TiO2 (112) (I4_1/amd) deposited on tetragonal CuGaS2 (110) by ML-r²SCAN+rVV10 with HSE06 band edges -> valence band offset ΔEv (positive if lower in CuGaS2) -2.71 eV
Er2Mo2C3(31-1) [C2/m] by ML-RPBE -> E_ads(N) from RPBE -1.09 eV
MnRuO4 [Pmmn] by ML-HSE06, on the structure from r²SCAN+U -> high-frequency dielectric constant ε∞ 10.4
sodium selenide [Fm-3m], V(Na), at the allowed chemical potentials that minimize its formation energy by ML-r²SCAN+rVV10 with HSE06 band edges (remark: further charges may be stable) -> formation energy ΔEf with the Fermi level at the center of the bandgap 0.65 eV
CaIr4B4 [P4_2/n] by ML-r²SCAN -> enthalpy of formation -0.53 eV atom⁻¹
ordered Mn2Al2.5In2.5S [P-6m2] by ML-r²SCAN -> incompressibility 61 GPa
YGaO3 [P2_1/c] by ML-HSE -> predicted band gap Eg 5.29 eV
TaSi2P4(10-11) [P6_3/mmc] by ML-r²SCAN -> E_vac − EF 5.17 eV
KTbSe2(11-23) [R-3m], from the bulk band edges by ML-HSE (remark: 4f levels left out) -> ionization potential 5.05 eV
Al3Sc (111)/Al2O3 (100) (β-gallia structure) by ML-r²SCAN+rVV10 (remark: this method failed a lab check) -> work of separation 0.42 J m⁻²
Ba2SrMoO6 [Fm-3m], (110) surface, from the bulk band edges by ML-r²SCAN -> ionization potential 5.36 eV
Er2SiTe(100) [I4_1/amd] by ML-r²SCAN+rVV10 -> surface energy γ 0.85 J m⁻²
ordered CaAl2Zn2Si1.5Ge1.5 [Cm] by ML-r²SCAN -> plasma energy ħω_p 1.97 eV
Mg6PdPt5 [Cmmm] by ML-r²SCAN -> incompressibility 132 GPa
W (110)/Na2O (111) (antifluorite type) by ML-r²SCAN+rVV10 (remark: this method failed a lab check) -> work of separation 0.61 J m⁻²
HgCr2(P2O7)2 [P-1] by ML-HSE -> predicted band gap Eg 3.99 eV